Machine-learning estimates, not calculations

monoclinic HfO2, Cd_Hf-La_Hf pair; surrogate HSE06; binding energy when E_F lies at the conduction band's bottom -0.19 eV